These calculated values have been blurred a little, so none is exact

When the O-on-N substitution adjacent to the Zn-on-Al substitution in wurtzite AlN (P63mc) is calculated with approximate HSE06 (remark: at or just beyond a band edge in HSE06), the location of ε(0/-2) above the valence band edge is 5.76 eV. When Si substituting for Hf paired with an interstitial O atom at nearest-neighbour distance in m-HfO2 is calculated with approximate HSE06 (remark: some electrons of Si_Hf–O_i(-4) may be the host's own; Si_Hf–O_i(-4) may not be converged), the transition level above valence band (-2/-4) is 5.21 eV.